Crystal, Space group, System, Theory, Remark, Result
C₆H₈FeN₁₀O₂S₂, "C2/c, #15", "neutral Fe-site vacancy, Fe-rich regime", ML-r2SCAN, -, ΔEf 2.2 eV
Ca₄RuSn, "C2/c, #15", -, ML-r2SCAN, -, E_form -0.3 eV/atom
"amorphous silicon magnesium oxynitride (Mg/(Si+Mg) = 0.21, N/(N+O) = 0.12)", -, -, ML-HSE06, a learned potential made the glass, estimated E_gap (incl. tail states) 4.9 eV
Sc₄Ga₈AgP₃, "Immm, #71", -, ML-r2SCAN, -, bulk elastic modulus 88 GPa
CoAl₄, "Cm, #8", "neutral Co-site vacancy, Co-rich regime", ML-r2SCAN, -, ΔEf 2.0 eV
MgTe, F-43m, "Mg migration by the interstitial mechanism, charge: 2, path: the easiest", ML-HSE06 on a learned potential's paths, -, migration energy barrier 0.7 eV
Y2Au on CdZnTe2(001), -, -, ML-r2SCAN with HSE06 band edges, this method failed a lab check, barrier height ΦBn 0.2 eV
ZrNi on ZnS(110), -, -, ML-r2SCAN, -, energy per unit interface area -0.4 J m⁻²